# Neural-network predictions for possibly hypothetical materials

When FrLiFe2Br2F6 (space group Amm2) is calculated with ML-r2SCAN+U+rVV10, the effective mass of a hole (m*_h) is 2.1 m_e.
When K5ClF4 (space group C2/m, monoclinic) is calculated with ML-r2SCAN+rVV10, the effective mass of a hole (m*_h) is 6 m_e.
We ran ML-DFT-r2SCAN on ordered BiCd0.5Zn0.5O2Cl (space group Pm, monoclinic) and found that its effective mass of a hole (m*_h) is 2.1 m_e.
When NaLiPaBr6 (space group P-31c, trigonal) is calculated with ML-r2SCAN+rVV10, the effective mass of a hole (m*_h) is 40 m_e.
We ran ML-DFT-r2SCAN on Nd(HSiO2)3 (space group R3m, rhombohedral) and found that its effective mass of a hole (m*_h) is 4 m_e.
When Al2Sn2O7 (space group C2/c, monoclinic) is calculated with ML-r2SCAN+rVV10, the effective mass of a hole (m*_h) is 4 m_e.
When SrLaSi3P8 (space group Cmc21) is calculated with ML-DFT-r2SCAN, the effective mass of a hole (m*_h) is 1.6 m_e.
We ran ML-DFT-r2SCAN on Sc4OsCl4 (space group C2/c, monoclinic) and found that its effective mass of a hole (m*_h) is 3.1 m_e.